Estimates from a network trained on simulations for materials that may not exist.

ML-DFT (r2SCAN) run on Mg2Sn3O8 [C2/m] finished: density = 5.49 g/cm³
ML-r²SCAN+rVV10 shifted to the HSE06 gap run on Cs5Rb3F8 [R-3m] finished: onset of direct absorption at 1 per μm = 7.53 eV
ML-DFT (r2SCAN) run on BaCa3Nb4Sb4O24 [P-4m2] finished: elastic constant (C44) = 73.6 GPa
ML-r²SCAN+rVV10 with HSE06 band edges run on IrSb3(110)/trigonal SiO2(10-10) heterojunction finished: conduction offset (film less substrate) = -3.12 eV